ML-HSE06 predicts that amorphous Ga20As7Ta5Se68 (remark: a learned potential made the glass) has an estimated bandgap energy with band tails omitted of 1.97 eV.

ML-HSE06 predicts that amorphous Si66La28Sr6 oxide (remark: a learned potential made the glass) has an estimated E_g (with band tails) of 5.77 eV.

ML-HSE06 gives La₀.₉Al₀.₁O₁.₂₉N₀.₁₄ glass (remark: a learned potential made the glass) an estimated E_g (with band tails) of 3.71 eV.

ML-HSE06 predicts that Ga₁₇Si₉S₇₄ glass (at.%) (remark: a learned potential made the glass) has an estimated bandgap energy with band tails omitted of 2.64 eV.

ML-r2SCAN+D3 predicts that Ga₁₃As₇Te₅₄Se₂₆ glass (at.%) (remark: a learned potential made the glass) has an estimated bandgap energy with band tails omitted of 1.01 eV.

ML-r2SCAN gives (GeO₂)₀.₉₅₈(Al₂O₃)₀.₀₄₂ glass (remark: a learned potential made the glass) an estimated E_g (with band tails) of 3.75 eV.

ML-HSE06 predicts that Ta₀.₃₄Si₀.₃₃Mg₀.₃₃O₀.₉₂N₀.₆₁ glass (remark: a learned potential made the glass) has an estimated E_g (with band tails) of 3.55 eV.

ML-HSE06 gives Mg₀.₃₈Ta₀.₃₇Te₀.₂₅O₁.₄N₀.₂₇ glass (remark: a learned potential made the glass) an estimated E_g (with band tails) of 3.59 eV.

ML-r2SCAN gives amorphous Si54Sr34Sc12 oxynitride with 32% N (remark: a learned potential made the glass) an estimated E_g (with band tails) of 3.20 eV.

ML-r2SCAN predicts that amorphous Si72Ta28 oxynitride with 29% N (remark: a learned potential made the glass) has an estimated E_g (with band tails) of 2.45 eV.

ML-HSE06 predicts that Al₀.₅₉Si₀.₃Y₀.₁₁O₁.₂N₀.₃ glass (remark: a learned potential made the glass) has an estimated E_g (with band tails) of 4.49 eV.

ML-r2SCAN+D3 predicts that As₂₆Se₆₉S₅ glass (at.%) (remark: a learned potential made the glass) has an estimated bandgap energy with band tails omitted of 1.65 eV.

ML-HSE06 gives (La₂O₃)₀.₄₈₁(SiO₂)₀.₃₂₆(ZrO₂)₀.₁₉₃ glass (remark: a learned potential made the glass) an estimated E_g (with band tails) of 5.22 eV.

ML-HSE06 gives Ge₂₆Si₉Se₄₃S₂₂ glass (at.%) (remark: a learned potential made the glass) an estimated bandgap energy with band tails omitted of 2.49 eV.

ML-HSE06 gives SiO₂–TiO₂ glass (83 mol% SiO₂, 17 mol% TiO₂) (remark: a learned potential made the glass) an estimated E_g (with band tails) of 5.22 eV.

ML-HSE06 predicts that As₅₅S₄₅ glass (at.%) (remark: a learned potential made the glass) has an estimated bandgap energy with band tails omitted of 2.33 eV.

ML-HSE06 predicts that amorphous Sb oxynitride with 27% N (remark: a learned potential made the glass) has an estimated E_g (with band tails) of 2.60 eV.

ML-HSE06 predicts that (Ta₂O₅)₀.₄₁₈(SiO₂)₀.₅₈₂ glass (remark: a learned potential made the glass) has an estimated E_g (with band tails) of 4.96 eV.

ML-r2SCAN gives amorphous Sb oxynitride with 37% N (remark: a learned potential made the glass) an estimated E_g (with band tails) of 1.89 eV.

ML-HSE06 predicts that amorphous As76La24 oxide (remark: a learned potential made the glass) has an estimated E_g (with band tails) of 4.69 eV.

ML-HSE06 gives (Al₂O₃)₀.₂₅(MgO)₀.₃₈₅(SiO₂)₀.₃₃₃(Ta₂O₅)₀.₀₃₂ glass (remark: a learned potential made the glass) an estimated E_g (with band tails) of 5.30 eV.

ML-HSE06 predicts that amorphous Ga28Se72 (remark: a learned potential made the glass) has an estimated bandgap energy with band tails omitted of 1.96 eV.

ML-HSE06 gives Ga₁₇Ge₄₀As₆S₃₇ glass (at.%) (remark: a learned potential made the glass) an estimated bandgap energy with band tails omitted of 1.87 eV.

ML-r2SCAN+D3 predicts that amorphous As21Sb10Ge4Se65 (remark: a learned potential made the glass) has an estimated bandgap energy with band tails omitted of 1.60 eV.